Output of a DFT surrogate for materials that may not exist (not first-principles results):

At the ML-DFT-r2SCAN level, a-SiO2 with a crystalline Pb metal gate (remark: a learned potential made the glass) shows a unrelaxed work of separation of 0.04 J/m².
According to ML-DFT-r2SCAN, Bi6 Ir1 O12 (space group P-1) has a predicted band gap of 0.52 eV.
According to ML-DFT-r2SCAN, the (01-18) face of Fe4 In1 Y3 (space group R-3m) has a work function of 3.33 eV.
According to ML-HSE06 + spin-orbit coupling, In0.4375Ga0.5625As0.25P0.75/AlxGa1−xAs (x = 0.75), (001) orientation, at the in-plane lattice constant of GaSb (remark: this method failed a lab check) has a hole barrier from the first layer into the second of 0.10 eV.